Surrogate-model predictions for possibly hypothetical materials (not simulated directly)

amorphous La40Y31As29 oxynitride with 29% N / an ML model of a learned potential / mass density ρm: 5.35 g cm⁻³
rhombohedral CuAlO₂ (011̄2) grown on ErNiSb (110) / ML-r2SCAN+rVV10 with HSE06 band edges (remark: 4f levels left out) / valence band offset ΔEv (positive if lower in ErNiSb): -2.12 eV
Mg₄MnO₅ [I4/m], N-on-O substitution (NO) / ML-r2SCAN with HSE06 band edges (remark: further charges may be stable) / acceptor level (0/-) above Ev: 1.45 eV
V₃Co₅Be₂ [P4/mbm] / ML-r2SCAN / bulk modulus B: 210 GPa
Ra₂Hf₁₁O₂₄ [P1] / ML-r2SCAN / effective hole mass: 6.8 m_0
Sc3RuC4 on ZnO(0001) / ML-r2SCAN with HSE06 band edges (remark: this method failed a lab check) / Schottky barrier Φn: -0.59 eV
junction between In₀.₁₂₅Al₀.₈₇₅Sb and AlAs₀.₀₆₂₅Sb₀.₉₃₇₅, pseudomorphic on AlSb(001) / ML-HSE06 + spin-orbit coupling (remark: this method failed a lab check) / conduction band offset ΔEc (positive if lower in In₀.₁₂₅Al₀.₈₇₅Sb): -0.05 eV
KAg₂SrF₈ [P2/m] / ML-r2SCAN / formation enthalpy: -2.34 eV/atom